Values estimated by a neural network for real and hypothetical materials.

Crystal  Space group  Method  Electrical resistivity times electron MFP [×10⁻¹⁶ Ω m²]
Ce3Ni2Ge3  Cmcm, #63  ML-DFT (r2SCAN)  40
HfTi2Si2  P4/mbm, #127  ML-DFT (r2SCAN)  14
La2Pt3Al5  Ibam, #72  ML-DFT (r2SCAN)  27
Ru2IrSn  Fm-3m, #225  ML-DFT (r2SCAN)  8
Sc6RuZn5  Cmmm, #65  ML-DFT (r2SCAN)  16
LaAu6In  C2/m, #12  ML-DFT (r2SCAN)  18
Ta2Ga6Fe9Cu3  C2/m, #12  ML-DFT (r2SCAN)  26
Tb3Pd7P4  C2/m  ML-DFT (r2SCAN)  24